Estimates for ideal, clean interfaces

compound  method  remark  work of separation [J/m²]
Mg(0001) in contact with VN(110)  ML-r2SCAN+rVV10  this method has passed no lab check, and failed one on pairs that react  2.43
P4/mmm TiAl(001) on R32 Ni3Se2(11-20)  ML-r2SCAN+rVV10  -  4.27
R3̄m Bi(011̄2) on top of P6₃/mmc V₂AlC(0001)  ML-r2SCAN+rVV10  -  2.91
P63/mcm Hf5Ge3(10-10) on I4/mmm Pt2Si(112)  ML-r2SCAN+rVV10  -  4.04
Fm3̄m ScSb(100) on top of F4̄3m ScPtSb(100)  ML-r2SCAN+rVV10  this method failed a lab check: work of separation  1.39
P6₃/m Nb₃Se₄(101̄0) on top of Pm3̄m Ni₃Ge(110)  ML-r2SCAN+rVV10  -  2.21
I4/mmm HfH2(112) on I41/amd Sn(110)  ML-r2SCAN+rVV10  -  1.76
Pnma LaGaO₃(100) on top of F4̄3m VFeSb(110)  ML-r2SCAN+rVV10  -  2.25
Pbam Ti₉Se₂(100) on top of Fm3̄m NbN(100)  ML-r2SCAN+rVV10  -  3.76
Fm-3m CaO(100) on P63/mmc InSe(0001)  ML-r2SCAN+rVV10  -  0.36
Pm3̄m LaZn(110) on top of Pcca BiGaO₃(001)  ML-r2SCAN+rVV10  this method failed a lab check: work of separation  2.35
C2/m Nb₂Se(001) on top of P6₃mc CdS(112̄0)  ML-r2SCAN+rVV10  this method failed a lab check: work of separation  0.62
Pmmn Ag₃Sn(001) on top of P6̄m2 NbN(101̄0)  ML-r2SCAN+rVV10  -  1.15
Pm-3m SrHg(110) on Fm-3m NbN(100)  ML-r2SCAN+rVV10  -  1.29
Fm3̄m Ag(111) on top of Pm3̄m TmIn₃(100)  ML-r2SCAN+rVV10  -  1.84
I4̄2d CuPN₂(101) on top of P3̄m1 CaMg₂Sb₂(101̄1)  ML-r2SCAN+rVV10  -  1.79
P6/mmm TiB₂(101̄2) on top of Fd3̄m LiZn(110)  ML-r2SCAN+rVV10  -  2.71
P6̄m2 ZrTe(101̄1) on top of Fm3̄m Co₂MnGa(111)  ML-r2SCAN+rVV10  -  3.44
P4₂/mnm TiO₂(100) on top of Fm3̄m SrO(100)  ML-r2SCAN+rVV10  -  0.5
Cmcm HfTe₅(010) on top of I4̄2d CuPN₂(100)  ML-r2SCAN+rVV10  this method failed a lab check: work of separation  0.47
I4̄ Cu₂ZnSnS₄(001) on top of C222₁ Y₃TaO₇(010)  ML-r2SCAN+rVV10  -  1.29
P4/mbm Ta₃B₂(100) on top of Im3̄m W(110)  ML-r2SCAN+rVV10  -  5.54
Fm3̄m NbN(100) on top of Pm3̄m HfRu(110)  ML-r2SCAN+rVV10  -  3.29
P6/mmm ThNi2(10-11) on P63/mmc Os(10-11)  ML-r2SCAN+rVV10  -  4.74